These calculated values have been blurred a little, so none is exact.

According to approximate HSE06 hybrid DFT, the segregation energy (from the interior of InP) for Al- or In-site B at the In<sub>0.5</sub>Al<sub>0.5</sub>As-on-InP(001) interface (1.43×10¹⁴ per cm²) equals about -0.10 eV.
The value we adopt for the approximate r2SCAN meta-GGA segregation energy (from the interior of Si0.75Ge0.25) of selenium occupying germanium or silicon sites at the interface of silicon grown on (001)-oriented Si<sub>0.75</sub>Ge<sub>0.25</sub> (1.66×10¹⁴ per cm²) (remark: the alloy is an ordered stand-in) is 0.0 eV.
Method: approximate HSE06 hybrid DFT; property: segregation energy (from the interior of Si); structure: antimony substituted for germanium or silicon at the interface of Ge grown on Si(001) (1.69×10¹⁴ per cm²); value: 0.05 eV.
The value we adopt for the approximate r2SCAN meta-GGA segregation energy (from the interior of Si0.5Ge0.5) of Si<sub>0.5</sub>Ge<sub>0.5</sub> on Ge(001) with a substitutional C impurity (Ge or Si site) at the interface (1.55×10¹⁴ per cm²) (remark: the alloy is an ordered stand-in) is about -0.01 eV.
In the case of interstitial Na at the Si<sub>0.5</sub>Ge<sub>0.5</sub>/Ge(001) interface (1.55×10¹⁴ per cm²) (remark: the alloy is an ordered stand-in), the segregation energy (from the interior of Si0.5Ge0.5) from approximate r2SCAN meta-GGA is -0.02 eV.
The segregation energy (from the interior of Ge) for indium substituted for germanium or silicon at the interface of Ge grown on Si(110) (1.59×10¹⁴ per cm²), according to approximate HSE06 hybrid DFT, is about 0.04 eV.
This section concerns the copper interstitial at the interface between In<sub>0.5</sub>Ga<sub>0.5</sub>P and the GaAs(001) substrate (1.56×10¹⁴ per cm²), whose segregation energy (from the interior of In0.5Ga0.5P) in approximate r2SCAN meta-GGA is -0.03 eV.
Result for N incorporated on the P sublattice at the In<sub>0.5</sub>Al<sub>0.5</sub>P-on-In<sub>0.5</sub>Ga<sub>0.5</sub>P(001) interface (1.55×10¹⁴ per cm²), approximate HSE06 hybrid DFT level, segregation energy (from the interior of In0.5Ga0.5P): about -0.59 eV.
Estimated segregation energy (from the interior of Si) for interstitial O at the Ge/Si(110) interface (0.8×10¹⁴ per cm²) (approximate r2SCAN meta-GGA): -0.01 eV.
System: Al- or Ga-site Cd at the AlN-on-GaN(0001) interface (2.85×10¹⁴ per cm²); functional: approximate r2SCAN meta-GGA; segregation energy (from the interior of GaN): about -0.07 eV.
Using approximate r2SCAN meta-GGA, we find that the segregation energy (from the interior of GaN) for P incorporated on the N sublattice at the In<sub>0.25</sub>Ga<sub>0.75</sub>N-on-GaN(0001) interface (0.71×10¹⁴ per cm²) is about -0.54 eV.
The approximate r2SCAN meta-GGA result for the segregation energy (from the interior of GaN) of As in place of N at the interface of In0.25Ga0.75N on GaN(0001) (2.85×10¹⁴ per cm²) is about -0.52 eV.
Approximate HSE06 hybrid DFT | the Si<sub>0.5</sub>Ge<sub>0.5</sub>/Si(001) heterostructure with an interfacial Ge or Si atom replaced by Se (1.69×10¹⁴ per cm²) (remark: the alloy is an ordered stand-in) | segregation energy (from the interior of Si0.5Ge0.5) | -0.05 eV
For interstitial Na at the Si<sub>0.5</sub>Ge<sub>0.5</sub>/Si(110) interface (0.6×10¹⁴ per cm²) (remark: the alloy is an ordered stand-in), the segregation energy (from the interior of Si) expected from approximate r2SCAN meta-GGA is about -0.3 eV.
In this work, the segregation energy (from the interior of Al0.25Ga0.75As) for Si in place of Al or Ga at the interface of Al0.25Ga0.75As on GaAs(001) (1.56×10¹⁴ per cm²) at the approximate r2SCAN meta-GGA level is about 0.0 eV.
For Si<sub>0.5</sub>Ge<sub>0.5</sub> on Ge(001) with a substitutional Be impurity (Ge or Si site) at the interface (1.55×10¹⁴ per cm²) (remark: the alloy is an ordered stand-in), the segregation energy (from the interior of Ge) at the approximate HSE06 hybrid DFT level of theory is 0.07 eV.
